Crystal; Symmetry; System; Theory; Remark; VBM depth below vacuum [eV]
Cs2Al2Sb2O7; P-3m1; (01-11) face; ML-r2SCAN+U; -; 4.68
Sr6Ta4TcSe15O3; Pca21; (001) face; ML-r2SCAN; -; 5.50
rocksalt lithium hydride; -; (100) face; ML-r2SCAN; -; 4.90
HoTiWO5N; Pna21; (310) face; ML-r2SCAN; 4f levels left out; 6.48